Surrogate-model predictions

Crystal & Symmetry & Case & Theory & Remark & Result \\
\hline
4H-SiC & P6$_3$mc, No. 186 & Br-Sc pair (Br$_{C}$–Sc$_{Si}$) & estimated HSE06 & shallow levels aren't counted & E(0/-) - E$_{VBM}$ 2.93 eV \\
diamond-cubic Ge & Fd-3m, No. 227 & Sb-Mn pair (Sb$_{Ge}$–Mn$_{i}$) & ML-predicted HSE06 & - & binding energy of the complex (Sb$_{Ge}^{•}$ + Mn$_{i}^{×}$ + e⁻ -> (Sb$_{Ge}$–Mn$_{i}$)$^{×}$, energy released on pairing) 0.16 eV \\